Values estimated by a neural network for real and hypothetical materials (not first-principles results).

cubic CaS (100) grown on trigonal SrMg₂Sb₂ (0001)
functional: ML-r2SCAN+rVV10 with HSE06 band edges
barrier height for holes going from the film to the substrate: -2.15 eV

cubic Sc₂O₃ (110) grown on cubic TiPtGe (110)
functional: ML-r2SCAN+rVV10 with HSE06 band edges
barrier height for holes going from the film to the substrate: -3.62 eV

hexagonal MnTe (0001) grown on rhombohedral CuAlO₂ (01-12)
functional: ML-r2SCAN+rVV10 with HSE06 band edges
barrier height for holes going from the film to the substrate: 0.31 eV

orthorhombic RuAs₂ (010) grown on triclinic HfZrO₄ (001) [baddeleyite (001)]
functional: ML-r2SCAN+rVV10 with HSE06 band edges
barrier height for holes going from the film to the substrate: 2.71 eV